Compound	Symmetry	Theory	Effective mass (holes) [m_0]
Sr4GeI4	C2/m	ML-r²SCAN+rVV10	0.88
O6 Sc3 W1	No. 22	ML-r²SCAN+U	6.8